Machine-learning estimates, not calculations

compound; theory; remark; work of separation W_sep [J/m²]
CsF(100) (Fm-3m) deposited on GeO2(110) (P4_2/mnm); ML-estimated r2SCAN+rVV10; -; 0.5
SrCN2(01-12) (R-3m) deposited on CdTe(110) (F-43m); ML-estimated r2SCAN+rVV10; -; 0.4
CdS(11-20) (P6_3mc) deposited on BeS(100) (F-43m); ML-estimated r2SCAN+rVV10; -; 1.2
Co(0001) bonded to rock salt-type NaCl(001); ML-estimated r2SCAN+rVV10; this method failed a lab check: a work of adhesion's change between two substrates; 0.5
Pa-3 PdAs2(100) on Fm-3m CdO(100); ML-estimated r2SCAN+rVV10; this method failed a lab check: work of separation; 1
Fm-3m NbN(100) on Pm-3n Nb3Sn(110); ML-estimated r2SCAN+rVV10; -; 3.5
NdGa2(10-11) (P6/mmm) deposited on CsICl2(01-12) (R-3m); ML-estimated r2SCAN+rVV10; this method failed a lab check: work of separation; 1.5
Pb(111) on Mo2C(111) (ζ-Fe2N structure); ML-estimated r2SCAN+rVV10; this method has passed no lab check, and failed one on pairs that react; 2.1